Estimated by a model fitted to DFT

Compound  Space group  Case  Theory  Pair binding energy for Ba_Hf′′ + Na_i^• -> (Ba_Hf-Na_i)′ (positive means attraction) [eV]
monoclinic HfO2  P21/c  barium–sodium defect pair (Ba_Hf–Na_i)  ML-estimated HSE06  0.72